## Au2SbAsTe2 (Cc, no. 9), temperature: 300
ML-r2SCAN+rVV10 results
lattice contribution to the thermal conductivity at 300 K (directional average, single isotope per element, r2SCAN + BTE): 2.70 W/(m K)

## Sb2Si3S6 (I-43m, no. 217), at 300 kelvin
ML-r2SCAN+rVV10 results
lattice thermal conductivity κ_pure of isotopically pure material: 2.65 W/(m K)